Learned estimates of DFT results.

## TaTePt (Imma, orthorhombic)
ML-r2SCAN meta-GGA results
E_form: -0.4 eV atom⁻¹

## Ti/InP (001) stack
ML-r2SCAN meta-GGA results
interfacial energy per unit area (γ_int): -1.7 J/m^2

## BeCdSn2P4 (I-4), (100) surface
ML-r2SCAN meta-GGA results
E_surf: 0.8 J/m^2

## crystalline MoGaN2 electrode on ZrO2, interfacial oxygen 2 nm⁻²
ML-r2SCAN meta-GGA results
remark: a learned potential made the glass
W_sep (unrelaxed): 3.4 J/m^2